{"formula": "La4C6Se3N6", "sg": "Immm", "case": "at 300 K", "xc": "ML-r2SCAN+rVV10", "4ph percentage of the scattering rate of heat-carrying modes": 32.1}
{"formula": "La₃Mg₂F₁₃", "sg": "I4̄2d", "xc": "ML-r²SCAN", "volume [A^3/atom]": 14.4}